Estimates, from a fitted model

compound | ML-estimated Debye θ [kelvin]
Ti2AlS is 521
Fe20Mo4Te is 389
Fe2Ge2Zr is 386
Co0.51Ir0.49 is 389
LaSb3 (Pm-3m) is 205
Fe3Ga2Mn3Si is 406
AuGeNb is 274
Cs2Cd3SnP4 is 213
Au2BaGa is 156
MgFe0.06Rh2.94 is 361
Eu0.378Sr0.162Co4Sb12 is 287
BaNi2 is 177
AlCrNi2 is 375
BCo3Li2 is 432
cubic CuRh2Se3.96Te0.04 (Fd-3m) is 199
As2Ga4S is 298